Crystal & Functional & Interfacial energy per unit area (γ_int) [J/m2] \\
\hline
BeTe(001) covered by Ni & ML-r2SCAN & 1.35 \\
β-Ga2O3(100) covered by Ru2P & ML-r2SCAN & 1.72 \\
α-Ga2O3(0001) covered by LaGe & ML-r2SCAN & -4.02 \\
BP(110) covered by Bi & ML-r2SCAN & 1.61 \\
InGaAs2(001) covered by Nb2AlC & ML-r2SCAN & 0.36 \\
F-terminated diamond(111) covered by ScCu2Ga & ML-r2SCAN & -4.97 \\
α-Ga2O3(11-20) covered by V3Pt & ML-r2SCAN & -1.39 \\
Si(111) covered by TiH2, with interfacial Mg & ML-r2SCAN & 0.80 \\
In2AsP(110) covered by CrSi & ML-r2SCAN & 1.67 \\
AlGaN2(0001) covered by Eu & ML-r2SCAN & 0.12 \\
FeB4 on c-BN(001) & ML-r2SCAN & 4.08 \\
In2AsP(001) covered by ScIr & ML-r2SCAN & 0.29 \\
Si(110) covered by ErGa3 & ML-r2SCAN & 0.70 \\
AlAs(110) covered by PdSb2 & ML-r2SCAN & 0.97 \\
FeGe on InAs(001) & ML-r2SCAN & 1.43 \\
CdSe(10-10) covered by Ag3Sb & ML-r2SCAN & 0.42 \\